These notes report only estimates from a machine-learned model of what the named methods would give, not calculations or measurements. Some random noise has been added.

For the total complex binding energy (summed formation energies of the neutral constituents minus that of the neutral cluster) for the In2Bi2V cluster in elemental silicon (Si), the ML-predicted hybrid DFT (HSE06) value is 7.1 eV.
In the ML-predicted DFT (r2SCAN) description of an extra Ru atom between lattice sites at the plane of contact between Ti$_{2}$In$_{5}$ (relaxed from COD 7222709) and Si (111) (remark: an idealized interface), the energy of segregation (dopant at the optimal interface site minus dopant in the semiconductor) is -1.89 eV.
At the ML-predicted DFT (r2SCAN) level, the best-site segregation energy for the W/Ge (111) heterointerface hosting an extra Co atom between lattice sites (remark: an idealized interface) is about -2.75 eV.
We report the ML-predicted hybrid DFT (HSE06) association energy (neutral defects, isolated defects minus complex) for a nearest-neighbor Ba_Zn–Moᵢ pair in zinc blende ZnSe (No. 216) as 0.8 eV.
The ML-predicted hybrid DFT (HSE06) functional places the pair stabilization energy (energy saved by combining two neutral defects into a neutral complex) for a defect pair in 1L MoS$_{2}$ with Sb occupying one S site next to Fe substituting for Mo at 1.1 eV.
Estimated segregation energy (best interface site versus semiconductor bulk, negative values favour pile-up) for vanadium at an interstitial site at the interface of Ta$_{5}$B$_{6}$ on Si (110) (remark: an idealized interface) (ML-predicted DFT (r2SCAN)): -2.22 eV.
For the binding energy of the complex for neutral pair from neutral constituents (positive means attraction) of an interstitial Hf atom adjacent to an interstitial Mo atom in zinc blende AlAs, ML-predicted hybrid DFT (HSE06) yields 1.0 eV.
When a Sb_Si-Cd_Si pair in 4H-carborundum (P63mc, No. 186) is treated with ML-predicted hybrid DFT (HSE06), the E_bind for neutral defects (positive = bound) is 2.7 eV.
Q: What is the ML-predicted hybrid DFT (HSE06) incremental binding energy (separate cluster and interstitial minus the combined complex, all neutral) for the Ta_i defect held at the dopant-decorated vacancy Bi2V in α-germanium? A: 2.03 eV.
Note that the ML-predicted r2SCAN+rVV10 relaxed separation energy per unit area for Ta (110) on Al$_{2}$O$_{3}$ (11$\bar{2}$0) (corundum type) with 1.1e15 atoms/cm² of C between them (remark: this method failed a lab check: a work of adhesion's change between two substrates) is 1.4 J/m^2.
Using ML-predicted r2SCAN+rVV10, we find that the impurity-modified work of separation for the Pt (001)/rutile-structured RuO$_{2}$ (100) interface after the addition of H at 1/3 monolayer coverage (remark: this method has passed no lab check, and failed one on pairs that react) is about 1.8 J/m^2.
ML-predicted hybrid DFT (HSE06) puts the binding energy of the complex (neutral defects, isolated defects minus complex) for substitutional Ti on the Ge site adjacent to interstitial Mn in rutile GeO2 (P4_2/mnm) at 1.6 eV.
[ML-predicted DFT (r2SCAN)] The segregation energy per atom (most stable interface position minus a position inside the semiconductor) for Sb occupying one Si site at the In$_{0.8}$Nb$_{0.2}$O$_{1.7}$/Si (100) interface (remark: an idealized interface; a learned potential made the glass) is -0.7 eV.
Applied to Ga substituting for Si sitting between the ZrRh$_{3}$ (relaxed from COD 1539035) film and the Si (100) surface (remark: an idealized interface), ML-predicted DFT (r2SCAN) gives the segregation energy (negative when the best interface site is more stable than a site inside the semiconductor) as -1.0 eV.
In the ML-predicted DFT (r2SCAN) description of Sc$_{5}$Si$_{3}$ on Si (111) with one Sb atom in place of a host Si atom at the interface (remark: an idealized interface), the bulk-to-interface segregation energy is -1.1 eV.
ML-predicted DFT (r2SCAN) predicts the segregation energy (final minus initial energy as the dopant leaves the semiconductor interior for the best interface site) for an interface between TiCu and Si (100) containing Zn on a host lattice site (remark: an idealized interface) to be -1.9 eV.
Modelling Be (0001)/B-terminated aluminium diboride-structured NbB$_{2}$ (0001) with 1/4 ML of S between film and substrate (remark: not checked against measurements) with ML-predicted DFT (r2SCAN), one finds that the relaxed separation work is 0.01 J/m^2.
